- CaSmFe10Pt4Rh8 [P-43m]: ML-r2SCAN meta-GGA unscreened plasma frequency 3.36 eV
- Mg2La6ON [Fm-3m]: ML-r²SCAN+rVV10 G 37.4 GPa
- glassy 71SiO2·14.8Y2O3·14.2Ta2O5: ML-r2SCAN meta-GGA (remark: a learned potential made the glass) predicted Eg including tail states 4.09 eV
- SnTiCa2Ge2O10 [P-1], Cl on the O site: ML-r²SCAN with HSE06 band edges (remark: further charges may be stable) (+/0) donor level above the valence band 3.87 eV
- SbPSe3 [P-1]: ML-r2SCAN meta-GGA predicted E_gap 1.35 eV
- ordered Ga0.875In0.125As [P3m1], In diffusing interstitially, ion charge: 3, path: the easiest: ML-HSE06 on a learned potential's paths migration barrier 0.75 eV
- Au10Pd3Fe4In2 [P-6c2]: ML-r2SCAN meta-GGA unscreened plasma frequency 4.20 eV
- CuLiKSi4O10 [P-1]: ML-r2SCAN meta-GGA hole effective mass mp* 21.8 m_0